Approximate values from a learned model for materials that may not exist (not first-principles results)

an ML model of a learned potential run on amorphous SiAlScTiOx (Si:Al:Sc:Ti = 53:23:17:7) finished: density = 2.57 g/cm³
an ML model of a learned potential run on amorphous Si68Sc21Ti11 oxynitride with 19% N finished: density = 2.78 g/cm³
an ML model of a learned potential run on amorphous Ge73La27 oxynitride with 27% N finished: density = 4.76 g/cm³
an ML model of a learned potential run on amorphous Si-Sc-Al-O-N (cation ratio Si:Sc:Al = 85:11:4, N/(N+O) = 0.26) finished: density = 2.62 g/cm³
an ML model of a learned potential run on amorphous Al54Y32Si14 oxide finished: density = 3.65 g/cm³
an ML model of a learned potential run on amorphous Si61Y24La15 oxide finished: density = 3.65 g/cm³
an ML model of a learned potential run on amorphous Al99La1 oxynitride with 40% N finished: density = 3.06 g/cm³
an ML model of a learned potential run on amorphous Si68Ta27Sc5 oxynitride with 35% N finished: density = 4.22 g/cm³
an ML model of a learned potential run on amorphous titanium silicon oxide (Si/(Ti+Si) = 0.47) finished: density = 3.02 g/cm³
an ML model of a learned potential run on amorphous Ge16As21S63 finished: density = 2.70 g/cm³
an ML model of a learned potential run on amorphous gallium tantalum oxide (Ta/(Ga+Ta) = 0.1) finished: density = 4.72 g/cm³
an ML model of a learned potential run on amorphous GaTe (atomic ratio Ga:Te = 20:80) finished: density = 5.48 g/cm³